These calculated values have been blurred a little, so none is exact

approximate HSE06 run on α-quartz SiO2 in P3221, N–Hf defect pair (N_O–Hf_Si) finished: pair binding energy (neutral pair from neutral constituents, > 0 is attractive) = 0.01 eV
approximate HSE06 run on monoclinic ZrO2 in P21/c, C on O's site next to Y on Zr's site (remark: C_O–Y_Zr(+5) may not be converged) finished: (3+/5+) transition level above the valence band = 2.81 eV
approximate HSE06 run on wurtzite GaN in P63mc, Ca on Ga's site next to Fe on Ga's site finished: pair binding energy ((Ca_Ga–Fe_Ga) (q = 0) from Ca_Ga (q = 0) + Fe_Ga (q = 0), > 0 is attractive) = 0.76 eV
approximate HSE06 run on Si, O–Au defect pair (O_i–Au_Si) finished: pair binding energy ((Au_Si–O_i) (q = 0) from Au_Si (q = 0) + O_i (q = 0), > 0 is attractive) = 0.41 eV
approximate HSE06 run on InGaZnO4 in P2/m, Al on Zn's site next to a vacancy of Zn, an ordered alloy finished: pair binding energy (Fermi level at the conduction band minimum, > 0 is attractive) = 1.26 eV
approximate HSE06 run on polar orthorhombic HfO2 in Pca21, N–C defect pair (N_O–C_O) finished: pair binding energy (Fermi level at the conduction band minimum, > 0 is attractive) = 0 eV
approximate HSE06 run on InP, Zn–P defect pair (Zn_In–P_In) finished: pair binding energy (Fermi level at the conduction band minimum, > 0 is attractive) = 0.06 eV
approximate HSE06 run on wurtzite BeO in P63mc, vacancy of O next to a vacancy of O (remark: v_O–v_O(+4) may not be converged) finished: (2+/4+) transition level above the valence band = 2.88 eV